# Learned estimates of DFT results for known or invented materials

Compound	Functional	Result
TiO2(101) [P42/mnm]/orthorhombic BaSi2O5(100)	ML-r2SCAN+rVV10 with HSE06 band edges	hole barrier from TiO2 into BaSi2O5 -0.34 eV
tetragonal LaOF(101)/orthorhombic BaTiO3(010)	ML-r2SCAN+rVV10 with HSE06 band edges	hole barrier from LaOF into BaTiO3 0.14 eV
zinc-blende ZnTe(110)/tetragonal Ba2ZnN2(001)	ML-r2SCAN+rVV10 with HSE06 band edges	hole barrier from ZnTe into Ba2ZnN2 -1.59 eV
tetragonal Sr2TiO4(001)/rhombohedral MgTiO3(0001)	ML-r2SCAN+rVV10 with HSE06 band edges	hole barrier from Sr2TiO4 into MgTiO3 1.50 eV